Surrogate-model predictions for materials that may not exist (not first-principles results)

compound & space group & case & method & remark & result \\
\hline
Sc3Ta3Si4Sn7Se6 & Pmn21 & - & ML-r²SCAN & - & formation energy -0.68 eV/atom \\
KxAg1−xTaO3 (x = 0.5)/Sr0.5Pb0.5Sn0.25Ti0.75O3 heterojunction, pseudomorphic on Ba0.5Ca0.5HfS3(001) & - & - & an ML model of a dielectric-dependent hybrid with spin–orbit coupling & this method failed a lab check & electron barrier from the first layer into the second -0.11 eV \\
B2O3(01−11) with a W(110) overlayer & - & - & ML-r2SCAN+rVV10 & this method failed a lab check & work of separation 0.69 J/m² \\
ordered Mg0.5Zn0.5Se & No. 115 & temperature: 300 K & ML-r2SCAN+rVV10 & - & isotopically pure lattice thermal conductivity 15.2 W/(m K) \\
Ba4Mg3Cd3O10 & No. 4 & (001)-oriented surface & ML-r²SCAN & - & surface energy 0.89 J/m2 \\
Ca2NbVO6 & P21/c & - & ML-r2SCAN+U & - & bulk modulus 178 GPa \\
WB(001) on top of ScF3(110) & - & - & ML-r2SCAN+rVV10 with HSE06 band edges & this method failed a lab check & electron barrier 2.39 eV \\
P-3m1 Sc2C(0001) on P-6m2 InSe(0001) & - & - & ML-r2SCAN+rVV10 with HSE06 band edges & this method failed a lab check & electron barrier 0.60 eV \\
Sr3Y2As4 & No. 12 & temperature: 300 K & ML-r2SCAN+rVV10 & - & isotopically pure lattice thermal conductivity 2.18 W/(m K) \\
C12H11FeNO5S & No. 2 & - & ML-r2SCAN+rVV10 & - & formation energy -0.32 eV/atom \\
La2Ir3ZnAs4 & No. 115 & - & ML-r²SCAN & - & predicted band gap 0.00 eV \\
dibismuth tritelluride (Bi2Te3) & No. 166 & nitrogen substituting for tellurium (NTe), defect formation energy minimized over growth conditions & ML-r2SCAN+rVV10 with HSE06 band edges & further charges may be stable & formation energy with Fermi level in mid gap 3.15 eV \\
BiInSc2S6 & No. 15 & - & ML-r2SCAN+rVV10 & - & mean electron effective mass 0.89 m_e \\
RuNi3Ge2 & No. 12 & - & ML-r2SCAN, quasi-harmonic to first order & - & mean linear thermal expansion at 300 K by r2SCAN 10.9 10⁻⁶/K \\
Zr3TeCl7 & No. 156 & (11-20)-oriented surface & an ML model of the study of adsorption in HSE06 (starting from r2SCAN+rVV10's structures) & - & adsorption energy of CO by HSE06 -0.69 eV \\
Mn2Ni8Zn & No. 12 & - & ML-r²SCAN & - & formation energy -0.13 eV/atom \\
Y3Cu3TeO8 & No. 2 & - & ML-HSE06 & - & predicted band gap 2.19 eV \\
monolayer PdS2 on Os(0001) & - & - & ML-r2SCAN+rVV10 with HSE06 band edges & this method failed a lab check & electron barrier 0.80 eV \\
TbAl2Co2 & No. 164 & - & ML-r²SCAN & - & phonon-limited resistivity at 300 K 25.9 μΩ cm \\
BeGeN2 & P-4m2 & - & an ML model of a calculation of effective masses (r2SCAN on HSE06's structure, without spin-orbit coupling) & - & mean hole mass 0.87 mₑ \\
Ba2Co(PO4)2 & No. 14 & - & ML-HSE06 & - & electronic permittivity 2.77 \\
Co73Si12Hf15 amorphous alloy & - & - & ML-r²SCAN & a learned potential made the glass; the modulus is about 15% above a fully relaxed glass's & Young's modulus 157 GPa \\
LaPt2(111) on top of hexagonal MoTe2(0001) & - & - & ML-r2SCAN+rVV10 with HSE06 band edges & this method failed a lab check & electron barrier 0.36 eV \\
Ti4Si7GeN8O12 & C2/m & - & ML-r²SCAN & - & mean electron effective mass 2.35 m_e \\